Machine-learning estimates, not calculations

Within ML-estimated DFT-r2SCAN, interstitial Te diffusion in Al5 O12 Y3 (Ia-3d) (garnet, 2+ charge state) is found to have a migration barrier of 1.14 eV. Within ML-estimated DFT-HSE06, C on O's site next to Sr on La's site in hexagonal La2O3 (P-3m1) is found to have a binding energy (neutral pair from neutral constituents, positive = bound) of 2.87 eV. Within estimated DFT-HSE06, Fe on Ga's site next to Lu on Ga's site in beta-Ga2O3 (C2/m) is found to have a binding energy (Fe_{Ga}^1+ + Lu_{Ga}^0 ⇌ (Fe_{Ga}–Lu_{Ga})^1+, positive = bound) of 0.16 eV. A Li–Na defect pair (Li_{Sn}–Na_{i}) in rutile SnO2 (P42/mnm) was studied in ML-estimated DFT-HSE06 (remark: shallow levels aren't counted), where its (0/1-) level relative to the valence band maximum equals 0.87 eV. A P–Sb defect pair (P_{C}–Sb_{C}) in 4H-SiC was studied in ML-predicted DFT-HSE06, where its binding energy (neutral pair from neutral constituents, positive = bound) equals -0.32 eV. Within ML-predicted DFT-HSE06, P on O's site next to Se on O's site in alpha-quartz GeO2 (P3121) is found to have a binding energy (P_{O}^1+ + Se_{O}^1+ ⇌ (P_{O}–Se_{O})^2+, positive = bound) of 1.27 eV. A F–In defect pair (F_{O}–In_{Hf}) in Hf1 O4 Zr1 (Pc) (chemically ordered alloy) was studied in ML-predicted DFT-HSE06, where its binding energy (F_{O}^1+ + In_{Hf}^0 ⇌ (F_{O}–In_{Hf})^1+, positive = bound) equals 0.23 eV. A Cu–Sc defect pair (Cu_{Ga}–Sc_{Ga}) in Ga1 P1 was studied in ML-estimated DFT-HSE06 (remark: shallow levels aren't counted), where its (1-/2-) level relative to the valence band maximum equals 0.77 eV. Within ML-estimated DFT-HSE06, a Li–Mn defect pair (Li_{Zn}–Mn_{Zn}) in O1 Zn1 is found to have a binding energy (Li_{Zn}^0 + Mn_{Zn}^2+ ⇌ (Li_{Zn}–Mn_{Zn})^2+, positive = bound) of 1.14 eV. A Cl–P defect pair (Cl_{S}–P_{S}) in 2H-WS2 (P63/mmc) was studied in surrogate DFT-HSE06, where its binding energy (EF = Ev + Eg/2, positive = bound) equals 0.56 eV. A pair made of O-site S and the vanadium interstitial in α-Al2O3 was studied in ML-DFT-HSE06 (remark: shallow levels aren't counted), where its (0/1-) level relative to the valence band maximum equals 7.24 eV. Within estimated DFT-r2SCAN, interstitial S diffusion in As1 Ga1 (2- charge state) is found to have a migration barrier of 1.11 eV. As on Si's site next to interstitial Be in diamond cubic Si (Fd-3m) was studied in ML-predicted DFT-HSE06, where its binding energy (n-type limit, EF = Ec, positive = bound) equals 0.29 eV. An As–Sn defect pair (As_{In}–Sn_{In}) in In1 P1 was studied in surrogate DFT-HSE06, where its binding energy (p-type limit, EF = Ev, positive = bound) equals -0.55 eV. A Ti–C defect pair (Ti_{Al}–C_{i}) in rhombohedral LaAlO3 was studied in ML-DFT-HSE06, where its binding energy (Ti_{Al}^1+ + C_{i}^1- ⇌ (Ti_{Al}–C_{i})^0, positive = bound) equals 0.81 eV. The P–vacancy pair moving on the Y sublattice in O3 Y2 (Ia-3) (bixbyite, 1- charge state) was studied in ML-DFT-HSE06, where its migration barrier equals 3.21 eV.